Rough figures, taken from calculations and perturbed at random

{"compound": "β-Ga2O3", "space_group": "C2/m", "system": "nearest-neighbour pair of Li on the Ga sublattice and substitutional Si on the Ga site", "method": "approximate HSE06", "ε(+1/0) − E_V [eV]": 1.04}
{"compound": "wurtzite GaN", "space_group": "P63mc", "system": "Mn substituting for Ga beside F replacing a N atom", "method": "approximate HSE06", "binding energy associated with F_N(+2) + Mn_Ga(-1) → F_N–Mn_Ga(+1) [eV]": 1.28}
{"compound": "α-Al2O3", "system": "single O vacancy next to C on the O sublattice", "method": "approximate HSE06", "remark": "C_O–v_O(+4) may not be converged", "ε(+4/+2) referenced to the valence band edge [eV]": 2.35}
{"compound": "ferroelectric orthorhombic HfO2", "system": "complex of Ti on the Hf site and Y replacing a Hf atom", "method": "approximate HSE06", "binding energy (positive if they attract) (Ti_Hf(-1) + Y_Hf(-1) → Ti_Hf–Y_Hf(-2)) [eV]": 0.02}
{"compound": "α-quartz SiO2", "system": "B substituting for Si directly beside a single Al atom replacing Si", "method": "approximate HSE06", "remark": "the host may rearrange around Al_Si–B_Si(+1); the host may rearrange around Al_Si–B_Si(0)", "location of ε(+1/0) above the valence band edge [eV]": 0.08}
{"compound": "SiC", "system": "Fe atom at an interstitial site in the 0 charge state, 3C, unpaired electrons: 2", "method": "approximate HSE06", "migration energy (in all three dimensions) [eV]": 2.48}
{"compound": "monoclinic ZrO2", "system": "He_i [0]", "method": "approximate HSE06", "hopping barrier for long-range diffusion (within the (1 0 0) plane) [eV]": 1.78}
{"compound": "HfZrO4", "space_group": "Pc", "system": "1NN complex of the La_Zr substitutional defect with substitutional N on the O site, an ordered alloy", "method": "approximate HSE06", "binding energy (positive if they attract) (La_Zr(-1) + N_O(+3) → La_Zr–N_O(+2)) [eV]": 0.69}